Rough figures, taken from calculations and perturbed at random

{"compound": "o-hafnium oxide", "space_group": "#29", "system": "nearest-neighbor C_O–C_O pair", "method": "approximate HSE06", "remark": "the host may rearrange around C_O–C_O(+6); C_O–C_O(+6) may not be converged; C_O–C_O(+4) may not be converged; a level of C_O–C_O may be missing", "ε(+6/+4) − Ev [eV]": 2.07}